Source of all values: a machine-learned model estimating the named method's output, not calculations or measurements. Some random noise has been added.

For the binding energy Eb (> 0 is attractive) for neutral defects of Co on Ge's site next to Hf on Ge's site in diamond-cubic Ge (Fd-3m), surrogate HSE06 yields about 1.9 eV.
The capture energy (drop in energy on adding one neutral interstitial to the neutral cluster) that surrogate HSE06 assigns to the vacancy-dopant cluster Sn4V in Si after capturing an interstitial carbon atom is 3.90 eV.
Estimated interstitial-to-cluster binding energy for a single tantalum interstitial attached to the dopant-decorated vacancy Mg4V in diamond cubic silicon (No. 227) (remark: all defects neutral) (surrogate HSE06): 2.34 eV.
Density functional theory with surrogate HSE06 puts the total cluster binding energy for a cluster of one Al and three Bi substituted next to a vacancy in Si (remark: all defects neutral) at 6.4 eV.
The surrogate HSE06 data give the capture energy (drop in energy on adding one neutral interstitial to the neutral cluster) for an extra cobalt atom between lattice sites added to a vacant site bordered by four P in substitutional positions in germanium (Ge) as 3.92 eV.
Note on a vacancy decorated with two P and one C on adjacent substitutional sites in germanium (Ge): total association energy (energy released when the vacancy and all dopants come together, all species neutral) with surrogate HSE06 is about 2.9 eV.
The surrogate HSE06 functional places the trap binding energy (last interstitial only, all species neutral, positive if trapped) for the complex formed when a single oxygen interstitial joins a dopant-vacancy complex of composition Mg4V in Si-I at 4.0 eV.
Q: What is the surrogate HSE06 association energy for neutral pair from neutral constituents (energy released on pairing) for a defect pair of aluminum at an interstitial site and lithium at an interstitial site (Al_i–Li_i) in diamond-cubic germanium (Fd-3m)? A: 1.14 eV.
Surrogate HSE06 sequential binding energy (energy with which the preformed neutral cluster holds one further neutral interstitial) for the complex formed when oxygen at an interstitial site joins the As3V complex in germanium (Ge): about 0.39 eV.
Surrogate HSE06 predicts the stepwise interstitial binding energy for interstitial fluorine trapped by a dopant-vacancy complex of composition In3V in silicon-I (remark: all defects neutral) to be 2.3 eV.
In the case of the Mn–N complex (Mn_i–N_Si) in diamond cubic silicon, the binding energy (positive if they attract) (between neutral defects) from surrogate HSE06 is 2.2 eV.
What does surrogate HSE06 give for the trap binding energy (last interstitial only, all species neutral, positive if trapped) of the defect in Si made by adding interstitial silver to a vacancy decorated with three B on adjacent substitutional sites? 4.2 eV.
In the case of substitutional silicon paired with vanadium in an interstitial position in diamond-cubic germanium, the binding energy (neutral defects, positive = bound) from surrogate HSE06 is about 0.4 eV.
The value we adopt for the surrogate HSE06 incremental interstitial binding energy of one sulfur atom in an interstitial position held at a dopant-vacancy complex of composition Sb4V in diamond cubic Si (#227) (remark: all defects neutral) is -0.4 eV.
If you need the pair binding energy (positive = bound) for neutral pair from neutral constituents for P on Si's site next to interstitial Mo in diamond cubic Si (Fd-3m), surrogate HSE06 gives about 0.30 eV.
What does surrogate HSE06 give for the binding energy for neutral defects (positive if bound) of the S–Sc complex (S_{Si}–Sc_{i}) in zinc-blende Si0.5Ge0.5 (ordered alloy phase)? 1.7 eV.
